Surrogate-model predictions

ML-HSE06 run on h-BN (P63/mmc), complex of Fe on the B site and a vacant B site finished: complex binding energy, Fe_B(+1) + v_B(0) → Fe_B–v_B(+1) = 2.62 eV
estimated HSE06 run on monoclinic ZrO2, first-neighbour pair formed by substitutional Si on the Zr site and the Sn_Zr substitutional defect finished: neutral complex dissociation energy = 0.31 eV
ML-predicted HSE06 run on wurtzite ZnO (P63mc), Ca_Zn substitution next to an extra, interstitial Cu atom finished: binding energy (Fermi level at the valence band's top) = 0.14 eV
surrogate HSE06 run on β-Ga2O3, Mo on Ga's site next to interstitial Mn finished: energy gain upon Mo_Ga(0) + Mn_i(+1) → Mo_Ga–Mn_i(+1) = 0.39 eV
estimated HSE06 run on 4H-SiC, Fe on C's site next to O on C's site finished: binding energy (positive if they attract) (Fe_C(-1) + O_C(0) → Fe_C–O_C(-1)) = 1.42 eV
ML-predicted HSE06 run on anatase TiO2, Zr occupying one Ti site and a vacancy on the O sublattice on neighbouring sites finished: binding energy evaluated at mid-gap = -0.21 eV
ML-estimated HSE06 run on B3 AlAs, Sr substituting for Al next to an extra, interstitial Ni atom finished: binding energy (positive if they attract) (between neutral defects) = 0.76 eV
estimated HSE06 run on corundum (Al2O3), single Mg atom replacing Al next to the Be_Al substitutional defect finished: association energy for Be_Al(0) + Mg_Al(-1) → Be_Al–Mg_Al(-1) = 0.22 eV
ML-estimated HSE06 run on wurtzite AlN, nickel in place of one aluminum atom beside a Mg_Al substitution finished: defect-pair binding energy for Mg_Al(-1) + Ni_Al(-2) → Mg_Al–Ni_Al(-3) = -0.91 eV
surrogate HSE06 run on wurtzite GaN, Fe at a Ga site paired with Ni in place of one Ga atom finished: binding energy (positive if they attract) (Fermi level at mid-gap) = 0.03 eV
surrogate HSE06 run on C (Fd-3m), nearest-neighbor pair of interstitial Cl and an In atom occupying a C site finished: pair binding energy (In_C(-1) + Cl_i(-1) → In_C–Cl_i(-2)) = 0.39 eV
ML-estimated HSE06 run on α-quartz SiO2, one Cu atom in an interstitial position adjacent to Nb at a site normally held by Si finished: complex binding energy for total charge +2 = -0.76 eV